A machine-learned model estimated all of the following values to approximate the stated functional; they are not calculations or measurements. Some random noise has been added.

Going by ML-predicted r²SCAN, the bulk-to-interface transfer energy (dopant energy at the best interface site minus that in the semiconductor) for the a-TaYO4/Si(100) heterointerface hosting the Cl_i defect (remark: an idealized interface; a learned potential made the glass) should be about -4.7 eV.
Checked the ML-predicted HSE06 incremental binding energy (separate cluster and interstitial minus the combined complex, all neutral) for the dopant-decorated vacancy In3V in silicon-I after capturing one Ti atom in an interstitial position and got about 1.22 eV.
The entry for C on a host lattice site at an interface site in the TiAl3/Ge(111) stack (remark: an idealized interface) records the ML-predicted r²SCAN minimum segregation energy (interface minus semiconductor interior, at the most favourable site) as -1.65 eV.
The ML-predicted HSE06 value of the interstitial trapping energy for the Fe interstitial bound to the vacancy-centred Ge4V cluster in diamond cubic Si (Fd-3m) (remark: all defects neutral) is 3.36 eV.
For a system consisting of the F-Cd pair (F<sub>i</sub>–Cd<sub>Si</sub>) in diamond cubic silicon, the ML-predicted HSE06 binding energy of the complex (neutral pair from neutral constituents, energy released on pairing) is about 1.8 eV.
The ML-predicted HSE06 number for the pairing energy (energy cost of separating the pair) for neutral defects of interstitial Au next to interstitial Cl in rutile SnO2 (P42/mnm) is 0.96 eV.
ML-predicted HSE06 puts the binding energy (positive if they attract) (between neutral defects) for a vacancy–antimony defect pair (V_O–Sb_O) in GaInO₄Zn (No. 10, ordered mixed crystal) at 2.3 eV.
The predicted relaxed separation energy per unit area for an interface holding Si at 1/2 monolayer coverage between Au(111) and C49-structured TiSi2(010) (remark: this method has passed no lab check, and failed one on pairs that react), using ML-predicted r2SCAN+rVV10, is about 2.2 J m-2.
With exchange and correlation described by ML-predicted r²SCAN, the segregation energy (negative when the best interface site is more stable than a site inside the semiconductor) for a substitutional C atom at the Si(100) face beneath a layer of a-Sn0.6Zn0.4O1.6 (remark: an idealized interface; a learned potential made the glass) is -0.9 eV.
This section concerns the sodium-niobium pair (Na_Al–Nb_Al) in B3 AlAs, whose Eb (neutral pair from neutral constituents, positive means attraction) in ML-predicted HSE06 is about 2.6 eV.
For S_i–Ag_Ge in Ge, the ML-predicted HSE06 pair binding energy (> 0 is attractive) for neutral defects is 0.70 eV.
Entry for the Au(i)–Zn(i) complex in monoclinic ZrO2: ML-predicted HSE06 pair binding energy (neutral pair from neutral constituents, isolated defects minus complex) = 2.2 eV.
